Machine-learning estimates, not calculations

1. WSi2(101)/Ta5B6(010): ML-predicted r²SCAN+rVV10 ideal work of separation (W_sep) 4.3 J m-2
2. WB(001)/VB2(10-12): ML-predicted r²SCAN+rVV10 ideal work of separation (W_sep) 5.1 J m-2
3. NbAu2(10-10)/cubic GaN(111)B: ML-predicted r²SCAN+rVV10 (remark: this method failed a lab check: work of separation) ideal work of separation (W_sep) 4.1 J m-2
4. Sb2Te(0001)/NbGa3(112): ML-predicted r²SCAN+rVV10 ideal work of separation (W_sep) 1 J m-2
5. Cd(0001) bonded to CoSi2(110) (fluorite structure): ML-predicted r²SCAN+rVV10 (remark: this method has passed no lab check, and failed one on pairs that react) separation work 1.7 J m-2
6. Cmcm NiB(111) on Pm-3m HoHg(110): ML-predicted r²SCAN+rVV10 ideal work of separation (W_sep) 2.8 J m-2
7. ZrB2(0001)/BaGeO3(001): ML-predicted r²SCAN+rVV10 (remark: this method failed a lab check: work of separation) ideal work of separation (W_sep) 1.2 J m-2
8. Tl(10-10)/PdTe2(0001): ML-predicted r²SCAN+rVV10 ideal work of separation (W_sep) 0.9 J m-2
9. PrPt2(100)/Ta2C(01-11): ML-predicted r²SCAN+rVV10 ideal work of separation (W_sep) 3.6 J m-2
10. I41md NbP(101) on I-42d CuInTe2(103): ML-predicted r²SCAN+rVV10 (remark: this method failed a lab check: work of separation) ideal work of separation (W_sep) 2 J m-2
11. Pnma Pt2Ge3(100) on Pnma NiSi(011): ML-predicted r²SCAN+rVV10 ideal work of separation (W_sep) 2.6 J m-2
12. C2/m Ni3Sn4(001) on Fm-3m CaTe(100): ML-predicted r²SCAN+rVV10 (remark: this method failed a lab check: work of separation) ideal work of separation (W_sep) 0.7 J m-2
13. CuSe2(101)/BaAgP(10-10): ML-predicted r²SCAN+rVV10 (remark: this method failed a lab check: work of separation) ideal work of separation (W_sep) 0.9 J m-2
14. K(111)/GaP(111)B: ML-predicted r²SCAN+rVV10 (remark: this method failed a lab check: work of separation) ideal work of separation (W_sep) 1.5 J m-2
15. P4/mmm MnAl(001) on Pnma SrHfO3(010): ML-predicted r²SCAN+rVV10 (remark: this method failed a lab check: work of separation) ideal work of separation (W_sep) 1.7 J m-2
16. Nb(110)/Ta2C(0001): ML-predicted r²SCAN+rVV10 ideal work of separation (W_sep) 5.4 J m-2